Estimates, from a fitted model

Columns: ML-estimated bulk modulus [GPa]; ML-estimated Young's modulus [gigapascals]; ML-estimated formation enthalpy [eV atom⁻¹]
Lu2Se3O12 is 54, 70, -1.77
Os2NaO6 is 160, 187, -1.22
rubidium triiodide (RbI3) is 6.3, 10.1, -0.86
CoRbAs is 26.3, 36.2, -0.37
Zn3Li2O4 is 106, 127, -1.88
Mg1.34Fe0.66SiO4 is 139, 171, -2.88
AlSb0.99P0.01 is 58, 76, -0.26
Be3Al1.9Cr0.1Si6O18 is 172, 205, -3.16
Eu2Si3Mo5 is 120, 171, -0.38
RhSn5CeCa2 is 65, 84, -0.75
Ni3Cr6N4 is 217, 288, -0.38
Bi2S0.2275Te1.5225Se1.19 is 40.8, 48.9, -0.23
NaSc1.69Sb0.31O4 is 128, 165, -3.15
Cd2K2H2I4Cl2O is 14.8, 17.6, -1.19
Fe2In7Ca [I4/mmm] is 67, 87, -0.15
Mn2C [P6_3/mmc] is 174, 255, -0.11
YSbO4 is 158, 176, -2.70
V0.63Ta0.37 [P6/mmm] is 196, 140, -0.10
Li3Ge is 31.4, 58, -0.36
Ga6Co4O13 is 203, 205, -1.95
RbAlH4 is 10.1, 15.4, -0.29
GaLaI4O17 is 47.6, 63, -0.85
Fe4Zn3EuO12 is 190, 208, -1.86
nickel mononitride (NiN) is 200, 239, 0.13